Machine-learning estimates for real and hypothetical materials

ML-r2SCAN with HSE06 band edges gives Ni₅Ga₃ on a GaAs(110) substrate (remark: this method failed a lab check) an electron barrier of 0.6 eV.